Neural-network predictions for possibly hypothetical materials.

- O8Sr2Zr3 [C2/m, #12]: ML-r2SCAN+rVV10 formation energy -3.63 eV per atom
- Pb2S4Th [I-42d, #122]: ML-r2SCAN bulk modulus B 55 GPa
- CsH4Si [C2/c, #15]: ML-r2SCAN estimated band gap Eg 2.83 eV
- H2Mg4NiO6 [P-3m1, #164]: ML-HSE06 high-frequency relative permittivity 3.08
- Sn-H glass (4 at.% H, balance Sn, mass density 2.381 g cm⁻³): ML-r2SCAN+rVV10 (remark: a learned potential made the glass) formation energy per atom 0.22 eV per atom
- indium germanium silicon oxide glass (Ge/(In+Ge+Si) = 0.33, Si/(In+Ge+Si) = 0.26): ML-r2SCAN+rVV10 (remark: a learned potential made the glass) dens. 4.79 g/cm3
- Ag3Ba9GeP7 [C2/c, #15]: ML-r2SCAN+rVV10 estimated band gap Eg 0.38 eV
- InP0.375As0.625/In0.5Al0.1875Ga0.3125As heterostructure, strained to In0.625Al0.375P (110): ML-HSE06 + spin-orbit coupling (remark: this method failed a lab check) band offset CBM(In0.5Al0.1875Ga0.3125As) − CBM(InAs0.625P0.375) 0.21 eV